crystal	space group	case	theory	remark	result
Cu2MgZn3Al2Te8	C2	-	ML-DFT (r2SCAN)	-	cohesive energy 2.98 eV/atom
Ni5Zn2	Cm	-	ML-DFT (r2SCAN)	-	predicted band gap with spin-orbit coupling 0.00 eV
YErS3	Pnma	-	ML-DFT (r2SCAN)	-	density 5.31 g/cm³
CsNi2CoO6	Cmcm	-	ML-hybrid DFT (HSE06)	-	electronic polarisability 20.0 Å³ per formula unit
Ru6Si2B	P-62m	-	ML-DFT (r2SCAN)	-	hydrostatic bulk modulus 278 GPa
Rb4SiS4	P42/nmc	-	ML-r2SCAN + SOC	-	conduction spin splitting 0.0 meV
RbLaO2 (10-11) (R-3m) with an Ag3Sn (001) (Pmmn) overlayer, coincidence cell 2	-	-	ML-r2SCAN+rVV10	-	shortest distance across 2.13 Å
ZrVAu	I4/mmm	-	ML-DFT (r2SCAN)	-	log moment slope with log volume 1.88
Ba4In2Te2S5	P4/mbm	-	ML-r2SCAN+rVV10 and r2SCAN	-	total infrared intensity 4065 km/mol
Nb3Rh(PO4)6	R3	-	ML-r2SCAN+U	-	vibrational free energy (298 K) 72 meV/atom
interface between K (110) and TaC (110)	-	-	ML-r2SCAN+rVV10	this method failed a lab check	contact angle 1 degrees
Li2HgSnSe4	P-42m	temperature: 300 K	ML-DFT (r2SCAN)	-	tunnelling percent of conductivity 5.5
FeHfSe4S	P21/m	-	ML-r2SCAN+rVV10	-	mean phonon frequency 163 cm-1
CrPt12Cu3	P4/mmm	-	ML-DFT (r2SCAN)	-	interband ε2 (0.5 eV) 156
MnSc2Se2S2	Imma	-	ML-DFT (r2SCAN)	-	predicted least direct gap slope with log volume 3.67 eV
Dy (0001) (P63/mmc) with a LaMg (110) (Pm-3m) overlayer	-	-	ML-r2SCAN+rVV10	-	contact potential 0.00 eV